According to ML-HSE06, antimony-tellurium glass (9 at.% Sb and 91 at.% Te) (remark: a learned potential made the glass) has a predicted band gap excluding tail states of 1.06 eV.
At the ML-r2SCAN level, (Al$_{0.78}$La$_{0.22}$)$_{2}$O$_{3}$ glass (remark: a learned potential made the glass) shows a predicted bandgap with tail states of 4.13 eV.
At the ML-r2SCAN level, Sr-Si-Al-O glass (cation ratio Sr:Si:Al = 50:31:19) (remark: a learned potential made the glass) shows a predicted bandgap with tail states of 4.06 eV.
At the ML-HSE06 level, amorphous As94Y6 oxide (remark: a learned potential made the glass) shows a predicted bandgap with tail states of 4.38 eV.
At the ML-r²SCAN+D3 level, amorphous Ge45Si21Se34 (remark: a learned potential made the glass) shows a predicted band gap excluding tail states of 1.39 eV.
At the ML-r²SCAN+D3 level, germanium-silicon-arsenic glass (29 at.% Ge, 14 at.% Si and 57 at.% As) (remark: a learned potential made the glass) shows a predicted band gap excluding tail states of 1.41 eV.
According to ML-r2SCAN, amorphous Si37Y37La26 oxide (remark: a learned potential made the glass) has a predicted bandgap with tail states of 4.46 eV.
At the ML-r2SCAN level, Al$_{24}$Si$_{14.1}$O$_{57.6}$N$_{4.3}$ glass (remark: a learned potential made the glass) shows a predicted bandgap with tail states of 3.84 eV.
According to ML-r2SCAN, Si-Mg-Ta-O glass (cation ratio Si:Mg:Ta = 43:29:28) (remark: a learned potential made the glass) has a predicted bandgap with tail states of 3.95 eV.
At the ML-HSE06 level, germanium-selenium glass (8 at.% Ge and 92 at.% Se) (remark: a learned potential made the glass) shows a predicted band gap excluding tail states of 2.28 eV.
At the ML-HSE06 level, amorphous Sb50Se50 (remark: a learned potential made the glass) shows a predicted band gap excluding tail states of 1.58 eV.
At the ML-r²SCAN+D3 level, gallium-germanium-tellurium glass (8 at.% Ga, 10 at.% Ge and 82 at.% Te) (remark: a learned potential made the glass) shows a predicted band gap excluding tail states of 0.91 eV.